Output of a DFT surrogate for known or invented materials

HfCu<sub>5</sub>Au<sub>4</sub> [P4/mmm]
functional: ML-r2SCAN
smallest intraband plasma frequency: 4.03 eV

EuPdTeO<sub>6</sub> [P312]
functional: ML-r2SCAN
smallest intraband plasma frequency: 0.51 eV

LaCoC [Pnma]
functional: ML-r2SCAN
smallest intraband plasma frequency: 1.12 eV

La<sub>6</sub>In<sub>7</sub>Pt<sub>8</sub>F<sub>6</sub> [P-42m]
functional: ML-r2SCAN
smallest intraband plasma frequency: 0.71 eV

Ta<sub>3</sub>Ag<sub>16</sub>Pd<sub>7</sub>Au<sub>7</sub> [P2<sub>1</sub>/c]
functional: ML-r2SCAN
smallest intraband plasma frequency: 2.56 eV

Ca4PdGa3 [Pmm2]
functional: ML-r2SCAN
smallest intraband plasma frequency: 1.89 eV

RhCuAl<sub>2</sub> [Cmme]
functional: ML-r²SCAN+rVV10
smallest intraband plasma frequency: 1.78 eV

Ba<sub>2</sub>Fe<sub>2</sub>Pd [C2/c]
functional: ML-r2SCAN
smallest intraband plasma frequency: 1.18 eV

Sr<sub>3</sub>AuSi<sub>3</sub> [C2/m]
functional: ML-r2SCAN
smallest intraband plasma frequency: 1.16 eV

HoIr<sub>2</sub> [P6<sub>3</sub>/mmc]
functional: ML-r2SCAN
smallest intraband plasma frequency: 2.17 eV

Nb<sub>3</sub>GaSiMo<sub>3</sub>Ir<sub>3</sub>W [P-1]
functional: ML-r2SCAN
smallest intraband plasma frequency: 2.86 eV

LiPtGa [P6<sub>3</sub>/mmc]
functional: ML-r2SCAN
smallest intraband plasma frequency: 6.29 eV

Ag<sub>8</sub>InCa<sub>4</sub> [C2/m]
functional: ML-r2SCAN
smallest intraband plasma frequency: 3.63 eV

Sr<sub>2</sub>Pd<sub>3</sub>TiGe<sub>4</sub> [P-4m2]
functional: ML-r2SCAN
smallest intraband plasma frequency: 1.53 eV

BaIn<sub>5</sub>P<sub>8</sub> [C2/m]
functional: ML-r2SCAN
smallest intraband plasma frequency: 1.08 eV

Eu<sub>15</sub>Al<sub>2</sub>V<sub>8</sub>CrPb<sub>9</sub> [R-3m]
functional: ML-r2SCAN
smallest intraband plasma frequency: 0.79 eV